Surrogate-model predictions

Crystal & System & Theory & E_b (Fermi level at the host's own trapped hole's level, positive means attraction) [eV] \\
\hline
monoclinic hafnium oxide & defect pair of a substitutional In impurity at the Hf site and a substitutional Be impurity at the Hf site & ML-estimated HSE06 & 0.96 \\